Surrogate-model predictions

estimated r2SCAN+rVV10 predicts that ZrRu(100)/scandium digermanide (010) has a work of separation of 4.2 J/m².
estimated r2SCAN+rVV10 predicts that scandium niobate (010)/scandium tantalate (010) has a work of separation of 2.2 J/m².
estimated r2SCAN+rVV10 gives P63/mmc MoSe2(0001) on Pnnm CaBr2(010) a work of separation of 0.2 J/m².
estimated r2SCAN+rVV10 predicts that cubic cadmium sulfide (100)/lithium cobalt oxide (101̄4) has a work of separation of 0.8 J/m².
estimated r2SCAN+rVV10 predicts that Co(0001) on B-ended TaB2(0001) (aluminium diboride structure) (remark: this method has passed no lab check, and failed one on pairs that react) has a work of separation of 4.4 J/m².
estimated r2SCAN+rVV10 gives praseodymium oxyselenide (011̄1)/calcium bromide (110) a work of separation of 0.4 J/m².
estimated r2SCAN+rVV10 predicts that Co₂FeAl(100)/rubidium sulfide (111) (remark: this method failed a lab check: work of separation) has a work of separation of 0.2 J/m².
estimated r2SCAN+rVV10 predicts that Fm-3m LaSb(100) on P-3m1 La2O3(0001) (remark: this method failed a lab check: work of separation) has a work of separation of 1 J/m².
estimated r2SCAN+rVV10 predicts that platinum(II) sulfide (100)/RbTmS₂(0001) has a work of separation of 0.8 J/m².
estimated r2SCAN+rVV10 predicts that P4/mmm TiAl(001) on F-43m DyNiSb(100) (remark: this method failed a lab check: work of separation) has a work of separation of 3.3 J/m².
estimated r2SCAN+rVV10 predicts that I4/mcm Fe2B(211) on Fm-3m TiC(100) has a work of separation of 3.1 J/m².
estimated r2SCAN+rVV10 gives NbAu₂(112̄0)/rock-salt niobium nitride (100) a work of separation of 2.5 J/m².